Rough figures, taken from calculations and perturbed at random

Si3N4 (space group P63/m), S migration by the interstitial mechanism, β-phase, charge -2
functional: approximate r2SCAN
activation energy for migration (along [0 0 1]): 0.26 eV

Al2O3 (space group C2/m), Ga on interstitial sites with charge +3, θ-phase
functional: approximate HSE06
hopping barrier for long-range diffusion (along [0 1 0]): 0.36 eV

bixbyite In2O3, Si_In-F_i pair
functional: approximate HSE06
remark: Si_In–F_i(0) is lower with its parts further apart; Si_In–F_i can rearrange into a lower defect; F_i can rearrange into a lower defect
binding energy (positive if they attract) (Fermi level at the conduction band's bottom): 0.34 eV

bixbyite Y2O3, Ge_Y-O_i pair
functional: approximate HSE06
remark: Ge_Y–O_i(-1) is lower with its parts further apart
binding energy (positive if they attract) (Fermi level at mid-gap): 0.42 eV

monoclinic Ga2O3, S in place of one O atom
functional: approximate HSE06
+2/0 thermodynamic level (from VBM): 1.36 eV

bulk 2H-WSe2, Cl_Se-H_i pair
functional: approximate HSE06
transition level below conduction band (+1/0): 1.09 eV

monoclinic HfO2 (space group P21/c), Sc on Hf's site next to interstitial Cu
functional: approximate HSE06
energy lowering upon pairing, Sc_Hf(-1) + Cu_i(-1) → Sc_Hf–Cu_i(-2): 0.04 eV

germanium, nearest-neighbor pair of Sb at a Ge site and Sb at a Ge site
functional: approximate HSE06
+2/0 ionization level above the VBM: 0.48 eV

ZrO2 (space group P21/c), migration of interstitial Pt, monoclinic, charge 0
functional: approximate r2SCAN
remark: The lowest form's or the saddle's largest moves, in the smaller cell and then in HSE06, add up to over 0.8 Å, so HSE06's value is less sure
hopping barrier for long-range diffusion (within the (1 0 0) plane): 2.53 eV

C (space group Fd-3m), nearest-neighbor pair of a C_i interstitial and S replacing a C atom
functional: approximate HSE06
binding energy of the complex formed via S_C(+2) + C_i(0) → S_C–C_i(+2): 0.6 eV

HfZrO4 (space group Pc), yttrium in place of one hafnium atom beside a N_O substitution, an ordered alloy
functional: approximate HSE06
transition level for +3/+2 relative to the VBM: 1.32 eV

CuAu-type InGaAs2, complex of a tellurium atom occupying an arsenic site and tellurium in place of one arsenic atom, an ordered alloy
functional: approximate HSE06
binding energy (positive if they attract) (between neutral defects): -0.71 eV

ZnSe (space group F-43m), mobile interstitial As carrying total charge -1, zinc-blende
functional: approximate HSE06
remark: In r2SCAN, at the highest saddle, a mostly filled level lies 0.18 eV above the host's conduction edge, so with that method's gap the defect may not hold this charge there
migration enthalpy (in all three dimensions): 0.64 eV

4H-SiC, complex of Ti occupying one Si site and the O_i defect at nearest-neighbour separation
functional: approximate HSE06
binding energy when E_F lies at mid-gap: 1.19 eV

2H-MoS2 (space group P63/mmc), single P atom replacing S paired with a vacancy on the S sublattice at nearest-neighbour distance
functional: approximate HSE06
binding energy (positive if they attract) (P_S(-1) + v_S(0) + h⁺ → P_S–v_S(0)): 0.2 eV

rhombohedral LaAlO3, Hf occupying one Al site paired with one N atom in place of a host O atom at nearest-neighbour distance
functional: approximate HSE06
remark: Hf_Al–N_O(+4) has rearranged away from the named sites; Hf_Al–N_O(+4) may not be converged
E(+4/+2) − E_VBM: 1.04 eV

α-quartz SiO2, Al at a site normally held by Si immediately neighbouring a single Li interstitial
functional: approximate HSE06
remark: some electrons of Al_Si–Li_i(-2) may be the host's own; the host may rearrange around Li_i(-1)
binding energy of the -2 complex: -0.02 eV

orthorhombic Si2N2O, single O atom replacing N with O occupying one N site as its nearest neighbour
functional: approximate HSE06
reaction energy gain for O_N(-1) + O_N(-1) → O_N–O_N(-2): 0.4 eV

silicon, F_i defect paired with substitutional As on the Si site at nearest-neighbour distance
functional: approximate HSE06
+2/0 ionization level above the VBM: 0.37 eV

ZrSiO4 (space group I41/amd), V_O vacancy
functional: approximate HSE06
transition level above valence band (+2/0): 3.72 eV

crystalline InGaZnO4, with Ga and Zn ordered in rows, N_O-Si_Ga pair
functional: approximate HSE06
(+2/+1) level measured from the valence band maximum: 0.79 eV

wurtzite GaN (space group P63mc), one Si atom in place of a host Ga atom paired with an interstitial N atom at nearest-neighbour distance
functional: approximate HSE06
energy of the +2/+1 transition above the valence band top: 1.11 eV

HfSiO4 (space group I41/amd), La_Hf-N_O pair
functional: approximate HSE06
binding energy associated with La_Hf(-1) + N_O(+1) → La_Hf–N_O(0): 0.4 eV

quartz-type GeO2, complex of a Si_Ge substitution and Y in place of one Ge atom
functional: approximate HSE06
remark: Si_Ge–Y_Ge can rearrange into a lower defect; the host may rearrange around Si_Ge–Y_Ge(+1)
location of ε(+1/0) above the valence band edge: 0.76 eV